Machine-learning estimates, not calculations

* CsCl-type SmRh(110) on a cubic V3Ge(100) substrate: ML-predicted r²SCAN+rVV10 W_sep 3.3 J m-2
* Hf(0001)–N-terminated MoN(11−20) interface: ML-predicted r²SCAN+rVV10 (remark: this method has passed no lab check, and failed one on pairs that react) W_sep 4.5 J m-2
* hexagonal Zr5Al3C(10-11) on a cubic InAs(110) substrate: ML-predicted r²SCAN+rVV10 (remark: this method failed a lab check: work of separation) W_sep 2 J m-2
* Cu3Au(111)–N-terminated Ti3AlN(001) interface: ML-predicted r²SCAN+rVV10 (remark: this method has passed no lab check, and failed one on pairs that react) W_sep 2.7 J m-2
* monoclinic Sr2Ru3O10(100) on a hexagonal TaSi2(0001) substrate: ML-predicted r²SCAN+rVV10 W_sep 2.6 J m-2
* Pm-3m YB6(110) on P63/mmc PtSb(10-10): ML-predicted r²SCAN+rVV10 W_sep 1.9 J m-2
* rhombohedral Y2C(0001) on a trigonal ZrSe2(0001) substrate: ML-predicted r²SCAN+rVV10 (remark: this method failed a lab check: work of separation) W_sep 2.2 J m-2
* P63/mmc WB2(0001) on Pm-3m PdCu3(111): ML-predicted r²SCAN+rVV10 W_sep 4.4 J m-2
* tetragonal Zr5Te4(100) on a monoclinic Ga2Se3(010) substrate: ML-predicted r²SCAN+rVV10 (remark: this method failed a lab check: work of separation) W_sep 1.1 J m-2
* hexagonal NbB2(10-11) on a hexagonal Tc(10-10) substrate: ML-predicted r²SCAN+rVV10 W_sep 4.8 J m-2
* Pm-3m FeNi3(110) on I-42m Zr3GeO8(001): ML-predicted r²SCAN+rVV10 (remark: this method failed a lab check: work of separation) W_sep 2 J m-2
* Pd(001)–Zr-terminated SrZrO3(101) interface: ML-predicted r²SCAN+rVV10 (remark: this method failed a lab check: a work of adhesion's change between two substrates) W_sep 1.5 J m-2
* hexagonal BaAg5(10-10) on a monoclinic SrBi2O4(100) substrate: ML-predicted r²SCAN+rVV10 (remark: this method failed a lab check: work of separation) W_sep 0.7 J m-2
* Pb(111)–VB(101) interface: ML-predicted r²SCAN+rVV10 (remark: this method has passed no lab check, and failed one on pairs that react) W_sep 1.9 J m-2
* cubic LaMg(100) on a cubic YMg(110) substrate: ML-predicted r²SCAN+rVV10 W_sep 1.5 J m-2
* Fd-3m ZnAl2O4(110) on R-3 CaSnO3(10-14): ML-predicted r²SCAN+rVV10 W_sep 2.1 J m-2